Estimates, from a fitted model

# ML-estimated energy gap [eV]
K2Si2Pd: 1.4
Ba6Te5S: 3.0
Cd0.98Mn0.02Br2 [R-3m, no. 166]: 4.6
Y0.08Sc0.92TlTe2: 0.63
Mg3As0.94Sb0.06N [Pm-3m, no. 221]: 1.3
PbMo0.28Te0.72O4: 3.3
KSiN5O2: 5.5
TbNiBi5O10: 2.5